crystal; symmetry; theory; electron polaron effective mass [m0]
rhombohedral CrCa3O6; R-3; ML-r²SCAN; 6.7
KMg2(LaO3)I2; R32; ML-r²SCAN; 1.77
monoclinic InMg2O4; P21/m; ML-r²SCAN; 1.90
BaCaAl4F16; P42212; ML-r²SCAN; 1.62
ScV2InW2Se4S7; P-6m2; ML-r2SCAN+rVV10 and r2SCAN; 1.04
YSnPtO3F3; P21/c; ML-r²SCAN; 3.40
orthorhombic NiRb2O2; Immm; ML-r2SCAN+U; 8.0
orthorhombic LiLaSe2; P212121; ML-r²SCAN; 1.36